Estimates, from a fitted model

ML-estimated band gap energy [eV]
RbCd$_4$In$_5$Se$_{12}$ is 1.70
Si$_{0.97}$Ge$_{0.03}$O$_2$ is 8.39
Cd$_2$P$_{2.91}$N$_{0.09}$I is 1.82
ErTaP$_2$O$_9$ is 4.52
VAg$_{0.95}$Cu$_{0.05}$P$_2$Se$_6$ is 0.84
Ba$_{1.5}$Ca$_{0.5}$MnAg$_{1.86}$S$_2$O$_2$ is 1.62
SrSnHgSe4 is 2.06
FeGePS$_5$ is 1.99
Zn$_{0.6}$Mg$_{0.4}$Se is 3.28
HgAsS$_2$Cl is 2.41
In$_2$Ag$_2$Te$_3$Se (#5) is 0.98
K$_6$Rb$_2$Tm$_2$Pd$_9$S$_{16}$ is 1.45
Se$_{0.33}$PbTe$_{0.67}$ (#225) is 0.26
Cs$_2$Ga$_2$SiS$_6$ is 3.73
Zn$_{0.32}$Sr$_{0.68}$Se is 2.80
Eu$_3$Te$_2$FBr is 1.98
BiClO$_2$Zn (#139) is 3.13
K6Ni11AgAsS16 is 0.94
Ba$_3$NdBi$_9$O$_{18}$ (#176) is 2.73
FeBi$_{24}$O$_{41}$ is 2.53
PbS$_{1.84}$O$_{0.16}$ is 1.19
K$_4$Y$_2$Mn$_7$S$_{12}$ is 2.18
PSbS$_5$ is 2.38
Hg$_{0.028}$Ga$_{0.972}$As is 1.27
Rb$_4$Fe$_2$Zn$_2$O$_7$ is 2.86
Rb$_6$Ti$_2$Se$_6$O (#14) is 2.29
Tl$_{0.94}$Cu$_{0.06}$S is 1.13
Cs8Tl3In3Ga4Se16 is 2.28
NaCuZrSe$_{0.04}$S$_{2.96}$ is 1.49
Rb(SbS$_2$)$_2$ is 1.95
SbAl$_{1.5}$Ga$_{0.5}$AsSe$_2$ is 1.58
Re3S4Cl is 1.85